Cs2CaV2O6Cl2 (Cm) by ML-DFT-HSE06 → refractive index n 1.7
Gd$_3$Zn$_2$BO$_8$ (Pn$\bar{3}$m, #224) by ML-DFT-r2SCAN → refractive index n 2.0
Cs$_4$Lu$_3$Zn$_3$GaTe$_{11}$ (Pnma, #62) by ML-DFT-HSE06 → refractive index n 2.5
Ag$_2$Hg$_3$Ga$_2$S$_2$Cl$_6$ (P$\bar{1}$, #2) by ML-HSEsol, of the electrons alone, at long wavelengths → refractive index n 2.1
selenium disulphide (SeS$_2$) (P$\bar{3}$m1, #164) by ML-HSE06+D3, of the electrons alone, at long wavelengths → refractive index n 4.3
Te$_2$WO$_7$ (Pmn2$_1$, #31) by ML-r2SCAN, of the electrons alone, at long wavelengths → refractive index n 2.1
SrBaMgSbP (Cmc21) by ML-r2SCAN and r2SCAN+rVV10 → refractive index n 2.8
SrRu2O6 (P63/mcm) by ML-r2SCAN and HSE06 → refractive index n 2.5